# Output of a DFT surrogate for materials that may not exist (not calculations)

ML-r2SCAN meta-GGA predicts that amorphous Bi43Ni49P8 (remark: a learned potential made the glass) has a formation energy of 0.1 eV/atom.